Q: What does ML-r2SCAN+rVV10 with HSE06 band edges give for a film of Ta₅N₆(101̄0) on LaCuOS(102) (remark: this method failed a lab check)?
A: The Schottky barrier height for electrons is 1.17 eV.